Surrogate-model predictions

{"formula": "2H-WSe2", "sg": "P63/mmc", "case": "Br_Se-N_Se pair", "xc": "surrogate HSE06", "binding energy for E_F pinned at mid-gap [eV]": 0.54}
{"formula": "zinc-blende BN", "case": "K_B-Na_i pair", "xc": "surrogate HSE06", "remark": "shallow levels aren't counted", "charge transition level (+2/+1) below the conduction band minimum [eV]": 5.76}
{"formula": "wurtzite GaN", "sg": "P63mc", "case": "vacant N site paired with an extra, interstitial Cu atom", "xc": "surrogate HSE06", "binding energy with the Fermi level at mid-gap [eV]": 0.65}
{"formula": "zinc-blende BAs", "case": "Ta_int(-1)", "xc": "ML-r2SCAN", "migration barrier [eV]": 2.67}